Estimated by a model fitted to DFT

Pm-3n Mo3Ga(100) on Pca21 ZrO2(100)
functional: ML-r2SCAN+rVV10
remark: this method failed a lab check: work of separation
ideal work of separation: 2.15 J/m2

Mg2Si(110) covered by Ti2AlN(0001)
functional: ML-r2SCAN+rVV10
remark: this method failed a lab check: work of separation
ideal work of separation: 2.91 J/m2